ML-r2SCAN gives Sn₂InBa₈ (Cm, #8) a density of electronic states at εF of 0.370 per eV per atom.